# A fitted model's guesses (not simulated directly)

Formula; Symmetry; Case; Functional; Thermal-conductivity-weighted median phonon lifetime [ps]
La2Sn2O7; Fd-3m; at 300 K; ML-r2SCAN; 26.3
Ba2CaF6; Immm; at 300 K; ML-r2SCAN; 8.1
MnNa2Cl6; Fm-3m, No. 225; evaluated at temperature T = 300 K; ML-r2SCAN+U+rVV10; 2.80
RbYSe2; R-3m; at 300 K; ML-r2SCAN+rVV10; 9.4
ZnOF3; P4_1, No. 76; evaluated at temperature T = 300 K; ML-r2SCAN+U; 3.96
WAlF6; R-3; at 300 K; ML-r2SCAN+U; 10.5
Al12HfS2O26; P2_1/c, No. 14; evaluated at temperature T = 300 K; ML-r2SCAN; 9.4
cesium manganese trifluoride; C2/m, No. 12; evaluated at temperature T = 300 K; ML-r2SCAN+U; 5.0
Dy4RbK3Si4S16; C2, No. 5; evaluated at temperature T = 300 K; ML-r2SCAN+rVV10; 8.0
NaCeSiPbS6; Pmmn, No. 59; evaluated at temperature T = 300 K; ML-r2SCAN+rVV10; 8.1
PtCu2Lu2Ba3O10; C2/m, No. 12; evaluated at temperature T = 300 K; ML-r2SCAN; 12.6
BePb2F8; C2/m; at 300 K; ML-r2SCAN; 2.33
sodium yttrium sulfide; R-3m, No. 166; evaluated at temperature T = 300 K; ML-r2SCAN; 6.1
Ge3Te4C2; P4_2/mnm, No. 136; evaluated at temperature T = 300 K; ML-r2SCAN; 10.6
Tl2Cs2Se3; C2/m, No. 12; evaluated at temperature T = 300 K; ML-r2SCAN+rVV10; 5.5
barium orthoplumbate; I4/mmm, No. 139; evaluated at temperature T = 300 K; ML-r2SCAN; 5.7
RbCdAuSe2; Pcca; at 300 K; ML-r2SCAN+rVV10; 4.9
antimony(III) phosphate; I4_1/a, No. 88; evaluated at temperature T = 300 K; ML-r2SCAN; 1.94
TiSrN2; R-3m, No. 166; evaluated at temperature T = 300 K; ML-r2SCAN; 1.43
TaAlCa2O6; P1, No. 1; evaluated at temperature T = 300 K; ML-r2SCAN; 7.7
WTaRbO6; Ima2, No. 46; evaluated at temperature T = 300 K; ML-r2SCAN; 1.69
Na2ZnNbO5H; P2_1/c, No. 14; evaluated at temperature T = 300 K; ML-r2SCAN; 3.58
double perovskite neodymium magnesium titanate; -; evaluated at temperature T = 300 K; ML-r2SCAN; 19.1
BeMnCaP2; P-3m1, No. 164; evaluated at temperature T = 300 K; ML-r2SCAN+rVV10; 11.1